Surrogate-model predictions

Task: estimate the estimated r²SCAN+rVV10 result for I41md TaP(103) on Im-3m W(111).
Answer: work of separation 3.58 J/m²

Task: estimate the estimated r²SCAN+rVV10 result for a cubic lanthanum hexaboride (111)/tetragonal indium(101) junction.
Answer: work of separation 1.04 J/m²

Q: What does estimated r²SCAN+rVV10 give for a hexagonal scandium monotelluride (10-10)/hexagonal rhodium monotelluride (10-11) junction?
A: The work of separation is 1.13 J/m².

Task: estimate the estimated r²SCAN+rVV10 result for a tetragonal Y2BiO2(103)/cubic copper(I) iodide (110) junction (remark: this method failed a lab check: work of separation).
Answer: work of separation 0.64 J/m²